Estimated by a model fitted to DFT

Task: estimate the ML-estimated r²SCAN+rVV10 result for Pnma ZrPtGe(100) on a Fd3̄m SrPd₂(100) substrate.
Answer: work of separation per unit area 3.03 J/m2

Q: What does ML-estimated r²SCAN+rVV10 give for Im3̄m Ta(110) on a C2/m NbAs₂(001) substrate?
A: The work of separation per unit area is 4.21 J/m2.

Task: estimate the ML-estimated r²SCAN+rVV10 result for P6₃/mmc Ti₂AlC(0001) on a Fm3̄m Mg₂Si(111) substrate (remark: this method failed a lab check: work of separation).
Answer: work of separation per unit area 2.18 J/m2

Q: What does ML-estimated r²SCAN+rVV10 give for Pm-3n Cr3Si(111) on P63/mmc Ta4AlC3(0001)?
A: The work of separation per unit area is 5.52 J/m2.

Task: estimate the ML-estimated r²SCAN+rVV10 result for F4̄3m CdS(100) on a P6₃/mmc YCuO₂(112̄0) substrate.
Answer: work of separation per unit area 1.04 J/m2

Q: What does ML-estimated r²SCAN+rVV10 give for Cmcm YGe3(001) on Fm-3m YP(100)?
A: The work of separation per unit area is 1.03 J/m2.

Task: estimate the ML-estimated r²SCAN+rVV10 result for Pm3̄m HoTl(111) on a R3̄c LaAlO₃(0001) substrate (remark: this method failed a lab check: work of separation).
Answer: work of separation per unit area 1.62 J/m2

Task: estimate the ML-estimated r²SCAN+rVV10 result for Pnma SrNbO₃(010) on an I4₁/a BaWO₄(001) substrate (remark: this method failed a lab check: work of separation).
Answer: work of separation per unit area 1.56 J/m2

Q: What does ML-estimated r²SCAN+rVV10 give for Fm3̄m ZrN(100) on an I4/mmm Ca₄As₂O(001) substrate (remark: this method failed a lab check: work of separation)?
A: The work of separation per unit area is 0.95 J/m2.

Task: estimate the ML-estimated r²SCAN+rVV10 result for Fm3̄m Al(111) on a P6₃/mmc CrSb(0001) substrate.
Answer: work of separation per unit area 2.16 J/m2

Q: What does ML-estimated r²SCAN+rVV10 give for R3̄m Bi₄Se₃(0001) on a Fm3̄m Li₂O(111) substrate (remark: this method failed a lab check: work of separation)?
A: The work of separation per unit area is 0.27 J/m2.

Task: estimate the ML-estimated r²SCAN+rVV10 result for P6₃/mmc GaS(0001) on an I4/mmm Pr₂O₂Te(101) substrate.
Answer: work of separation per unit area 0.33 J/m2

Q: What does ML-estimated r²SCAN+rVV10 give for I4/mmm NbPd3(101) on I4/mcm Mo5Ge3(101)?
A: The work of separation per unit area is 4.47 J/m2.

Task: estimate the ML-estimated r²SCAN+rVV10 result for Cmcm HfGe₂(010) on a P4₂/nmc ZrO₂(001) substrate (remark: this method failed a lab check: work of separation).
Answer: work of separation per unit area 2.11 J/m2

Task: estimate the ML-estimated r²SCAN+rVV10 result for P6₃/mcm Zr₅Ge₃(101̄0) on a Pnma Co₂Si(100) substrate.
Answer: work of separation per unit area 4.95 J/m2

Task: estimate the ML-estimated r²SCAN+rVV10 result for Cmcm YGe(010) on a P6₃/mmc Er(0001) substrate.
Answer: work of separation per unit area 2.48 J/m2